amorphous SiO2/HfO2 stack with a layer of scandium oxide at a cation areal density of 10.9×10¹⁴ cm⁻² by ML-r²SCAN (remark: a learned potential made the glass; this method failed a lab check; the HfO2 is largely crystalline) -> threshold-voltage change (ΔVTH) -0.118 V
amorphous SiO2/HfO2 with an oxide layer of 50% P and 50% V by ML-r²SCAN (remark: a learned potential made the glass; this method failed a lab check; the HfO2 is largely crystalline) -> threshold-voltage change (ΔVTH) -0.387 V
stack with a mixed oxide of lanthanum (50%) and thorium (50%) between amorphous SiO2 and amorphous HfO2 by ML-r²SCAN (remark: a learned potential made the glass; this method failed a lab check; the HfO2 is largely crystalline) -> threshold-voltage change (ΔVTH) -0.515 V
amorphous SiO2/HfO2 stack with a layer of indium oxide at a cation areal density of 3.6×10¹⁴ cm⁻² by ML-r²SCAN (remark: a learned potential made the glass; this method failed a lab check; the HfO2 is largely crystalline) -> threshold-voltage change (ΔVTH) -0.168 V
a-SiO2/(Sc,Ta)Ox/a-HfO2 (interlayer with Sc:Ta = 50:50 and 10.9×10¹⁴ cations cm⁻²) by ML-r²SCAN (remark: a learned potential made the glass; this method failed a lab check; the HfO2 is largely crystalline) -> threshold-voltage change (ΔVTH) -0.094 V
amorphous SiO2/HfO2 with an oxide layer of 75% V and 25% Ba by ML-r²SCAN (remark: a learned potential made the glass; this method failed a lab check; the HfO2 is largely crystalline) -> threshold-voltage change (ΔVTH) -0.594 V
amorphous SiO2/HfO2 with an oxide layer of 75% Ba and 25% Al by ML-r²SCAN (remark: a learned potential made the glass; this method failed a lab check; the HfO2 is largely crystalline) -> threshold-voltage change (ΔVTH) -1.076 V
stack with a mixed oxide of silver (75%) and vanadium (25%) between amorphous SiO2 and amorphous HfO2 by ML-r²SCAN (remark: a learned potential made the glass; this method failed a lab check; the HfO2 is largely crystalline) -> threshold-voltage change (ΔVTH) -0.843 V
amorphous SiO2/HfO2 with an oxide layer of 75% Th and 25% Ba by ML-r²SCAN (remark: a learned potential made the glass; this method failed a lab check; the HfO2 is largely crystalline) -> threshold-voltage change (ΔVTH) -0.715 V
amorphous SiO2/HfO2 with an oxide layer of 50% Ag and 50% Ra by ML-r²SCAN (remark: a learned potential made the glass; this method failed a lab check; the HfO2 is largely crystalline) -> threshold-voltage change (ΔVTH) -1.214 V
stack with a mixed oxide of tellurium (75%) and boron (25%) between amorphous SiO2 and amorphous HfO2 by ML-r²SCAN (remark: a learned potential made the glass; this method failed a lab check; the HfO2 is largely crystalline) -> threshold-voltage change (ΔVTH) -0.861 V
stack with a mixed oxide of ytterbium (75%) and gadolinium (25%) between amorphous SiO2 and amorphous HfO2 by ML-r²SCAN (remark: a learned potential made the glass; this method failed a lab check; the HfO2 is largely crystalline) -> threshold-voltage change (ΔVTH) -0.326 V
stack with a mixed oxide of gadolinium (75%) and carbon (25%) between amorphous SiO2 and amorphous HfO2 by ML-r²SCAN (remark: a learned potential made the glass; this method failed a lab check; the HfO2 is largely crystalline) -> threshold-voltage change (ΔVTH) -0.446 V
stack with a mixed oxide of titanium (75%) and calcium (25%) between amorphous SiO2 and amorphous HfO2 by ML-r²SCAN (remark: a learned potential made the glass; this method failed a lab check; the HfO2 is largely crystalline) -> threshold-voltage change (ΔVTH) -0.266 V
amorphous SiO2/HfO2 with an oxide layer of 75% Gd and 25% Po by ML-r²SCAN (remark: a learned potential made the glass; this method failed a lab check; the HfO2 is largely crystalline) -> threshold-voltage change (ΔVTH) -0.723 V
a-SiO2/(Gd,Sn)Ox/a-HfO2 (interlayer with Gd:Sn = 50:50 and 3.6×10¹⁴ cations cm⁻²) by ML-r²SCAN (remark: a learned potential made the glass; this method failed a lab check; the HfO2 is largely crystalline) -> threshold-voltage change (ΔVTH) -0.231 V
stack with a mixed oxide of yttrium (75%) and cerium (25%) between amorphous SiO2 and amorphous HfO2 by ML-r²SCAN (remark: a learned potential made the glass; this method failed a lab check; the HfO2 is largely crystalline) -> threshold-voltage change (ΔVTH) -0.442 V
a-SiO2/(Pa,Ta)Ox/a-HfO2 (interlayer with Pa:Ta = 50:50 and 3.6×10¹⁴ cations cm⁻²) by ML-r²SCAN (remark: a learned potential made the glass; this method failed a lab check; the HfO2 is largely crystalline) -> threshold-voltage change (ΔVTH) -0.208 V
stack with a mixed oxide of titanium (50%) and yttrium (50%) between amorphous SiO2 and amorphous HfO2 by ML-r²SCAN (remark: a learned potential made the glass; this method failed a lab check; the HfO2 is largely crystalline) -> threshold-voltage change (ΔVTH) -0.182 V
stack with a mixed oxide of barium (75%) and bismuth (25%) between amorphous SiO2 and amorphous HfO2 by ML-r²SCAN (remark: a learned potential made the glass; this method failed a lab check; the HfO2 is largely crystalline) -> threshold-voltage change (ΔVTH) -1.297 V
stack with a mixed oxide of indium (50%) and vanadium (50%) between amorphous SiO2 and amorphous HfO2 by ML-r²SCAN (remark: a learned potential made the glass; this method failed a lab check; the HfO2 is largely crystalline) -> threshold-voltage change (ΔVTH) -0.144 V
stack with a mixed oxide of actinium (75%) and phosphorus (25%) between amorphous SiO2 and amorphous HfO2 by ML-r²SCAN (remark: a learned potential made the glass; this method failed a lab check; the HfO2 is largely crystalline) -> threshold-voltage change (ΔVTH) -0.564 V
stack with a mixed oxide of samarium (75%) and phosphorus (25%) between amorphous SiO2 and amorphous HfO2 by ML-r²SCAN (remark: a learned potential made the glass; this method failed a lab check; the HfO2 is largely crystalline) -> threshold-voltage change (ΔVTH) -0.427 V
stack with a mixed oxide of terbium (75%) and thallium (25%) between amorphous SiO2 and amorphous HfO2 by ML-r²SCAN (remark: a learned potential made the glass; this method failed a lab check; the HfO2 is largely crystalline) -> threshold-voltage change (ΔVTH) -0.610 V
amorphous SiO2/HfO2 with an oxide layer of 50% Ge and 50% Tm by ML-r²SCAN (remark: a learned potential made the glass; this method failed a lab check; the HfO2 is largely crystalline) -> threshold-voltage change (ΔVTH) -0.130 V
amorphous SiO2/HfO2 with an oxide layer of 75% Ba and 25% La by ML-r²SCAN (remark: a learned potential made the glass; this method failed a lab check; the HfO2 is largely crystalline) -> threshold-voltage change (ΔVTH) -1.213 V
stack with a mixed oxide of phosphorus (75%) and vanadium (25%) between amorphous SiO2 and amorphous HfO2 by ML-r²SCAN (remark: a learned potential made the glass; this method failed a lab check; the HfO2 is largely crystalline) -> threshold-voltage change (ΔVTH) -0.457 V
stack with a mixed oxide of tellurium (75%) and tantalum (25%) between amorphous SiO2 and amorphous HfO2 by ML-r²SCAN (remark: a learned potential made the glass; this method failed a lab check; the HfO2 is largely crystalline) -> threshold-voltage change (ΔVTH) -0.823 V
stack with a mixed oxide of polonium (50%) and molybdenum (50%) between amorphous SiO2 and amorphous HfO2 by ML-r²SCAN (remark: a learned potential made the glass; this method failed a lab check; the HfO2 is largely crystalline) -> threshold-voltage change (ΔVTH) -0.810 V
amorphous SiO2/HfO2 with an oxide layer of 75% V and 25% Pr by ML-r²SCAN (remark: a learned potential made the glass; this method failed a lab check; the HfO2 is largely crystalline) -> threshold-voltage change (ΔVTH) -0.302 V
amorphous SiO2/HfO2 with an oxide layer of 50% Ca and 50% Tm by ML-r²SCAN (remark: a learned potential made the glass; this method failed a lab check; the HfO2 is largely crystalline) -> threshold-voltage change (ΔVTH) -0.597 V
stack with a mixed oxide of europium (50%) and dysprosium (50%) between amorphous SiO2 and amorphous HfO2 by ML-r²SCAN (remark: a learned potential made the glass; this method failed a lab check; the HfO2 is largely crystalline) -> threshold-voltage change (ΔVTH) -0.417 V